Properties predicted by machine learning for materials that may not exist (not simulated directly)

Task: estimate the ML-DFT (r2SCAN) result for InWP2 (space group P63/mmc, no. 194).
Answer: reflectivity at the dip wavelength 38 %

Task: estimate the ML-DFT (r2SCAN) result for Ba9Ga2Cu4Pd4Rh8 (space group Pmm2).
Answer: reflectivity at the dip wavelength 44 %

Task: estimate the ML-DFT (r2SCAN) result for InNi4Sc2Y (space group R-3m, no. 166).
Answer: reflectivity at the dip wavelength 42 %

Task: estimate the ML-r2SCAN+rVV10 result for Ni3YLa3Ca2Ge3 (space group R3m, no. 160).
Answer: reflectivity at the dip wavelength 42 %

Task: estimate the ML-DFT (r2SCAN) result for Zn8Ir4Ca (space group I4/mmm, no. 139).
Answer: reflectivity at the dip wavelength 34 %

Task: estimate the ML-DFT (r2SCAN) result for AlTi3C (space group Pm-3m, no. 221).
Answer: reflectivity at the dip wavelength 45 %

Q: What does ML-DFT (r2SCAN) give for ScZr2CuN (space group P4/mmm)?
A: The reflectivity at the dip wavelength is 46 %.

Q: What does ML-DFT (r2SCAN) give for Pt3Ta (space group Pmmn, no. 59)?
A: The reflectivity at the dip wavelength is 51 %.

Q: What does ML-r2SCAN+rVV10 give for Cu2BaSe3 (space group Cmcm, no. 63)?
A: The reflectivity at the dip wavelength is 17 %.

Task: estimate the ML-DFT (r2SCAN) result for Sc6PtSe2 (space group P-62m).
Answer: reflectivity at the dip wavelength 34 %

Q: What does ML-DFT (r2SCAN) give for Sc6TeGe (space group Pm-3, no. 200)?
A: The reflectivity at the dip wavelength is 38 %.

Task: estimate the ML-DFT (r2SCAN) result for Sc3C5 (space group P4/mmm, no. 123).
Answer: reflectivity at the dip wavelength 26 %

Task: estimate the ML-r2SCAN+rVV10 result for La3AsNTe (space group P21/m).
Answer: reflectivity at the dip wavelength 24 %

Task: estimate the ML-DFT (r2SCAN) result for Zn4IrAg (space group C2/m, no. 12).
Answer: reflectivity at the dip wavelength 46 %

Q: What does ML-DFT (r2SCAN) give for Hf4AgSn7 (space group P4mm)?
A: The reflectivity at the dip wavelength is 53 %.

Q: What does ML-DFT (r2SCAN) give for Sr2IrZn3 (space group Fmmm)?
A: The reflectivity at the dip wavelength is 49 %.

Q: What does ML-DFT (r2SCAN) give for PtMg8Ge2 (space group C2/m, no. 12)?
A: The reflectivity at the dip wavelength is 58 %.

Q: What does ML-r2SCAN+rVV10 give for SnMgSe (space group Cmcm, no. 63)?
A: The reflectivity at the dip wavelength is 36 %.

Task: estimate the ML-DFT (r2SCAN) result for AlIr2ScY (space group I-4m2, no. 119).
Answer: reflectivity at the dip wavelength 46 %

Task: estimate the ML-r2SCAN+rVV10 result for Y4Te2PN2 (space group C2/m, no. 12).
Answer: reflectivity at the dip wavelength 20 %

Q: What does ML-DFT (r2SCAN) give for Al5WTa6 (space group Immm)?
A: The reflectivity at the dip wavelength is 50 %.

Task: estimate the ML-DFT (r2SCAN) result for SnLa2Ge2 (space group P4/mbm, no. 127).
Answer: reflectivity at the dip wavelength 49 %

Task: estimate the ML-DFT (r2SCAN) result for W4Ta3C3 (space group P4/nmm, no. 129).
Answer: reflectivity at the dip wavelength 49 %

Q: What does ML-DFT (r2SCAN) give for Ru2TaGa (space group P4/mmm)?
A: The reflectivity at the dip wavelength is 49 %.

Q: What does ML-DFT (r2SCAN) give for Al3AuCa (space group I4mm, no. 107)?
A: The reflectivity at the dip wavelength is 53 %.

Q: What does ML-r2SCAN+rVV10 give for In2Sc3YSe5 (space group P21/m, no. 11)?
A: The reflectivity at the dip wavelength is 30 %.

Q: What does ML-DFT (r2SCAN) give for MgY2Ge2 (space group P4/mbm, no. 127)?
A: The reflectivity at the dip wavelength is 45 %.

Task: estimate the ML-DFT (r2SCAN) result for Ga4Ir2YCa (space group Amm2, no. 38).
Answer: reflectivity at the dip wavelength 42 %

Task: estimate the ML-DFT (r2SCAN) result for Ca3Ni2Mg3 (space group P-62m).
Answer: reflectivity at the dip wavelength 60 %

Q: What does ML-DFT (r2SCAN) give for Pd8TiSc8Hf7 (space group I-4, no. 82)?
A: The reflectivity at the dip wavelength is 42 %.

Q: What does ML-DFT (r2SCAN) give for La5B2As (space group I4/mcm, no. 140)?
A: The reflectivity at the dip wavelength is 44 %.

Q: What does ML-DFT (r2SCAN) give for HfInCuAu (space group Amm2)?
A: The reflectivity at the dip wavelength is 49 %.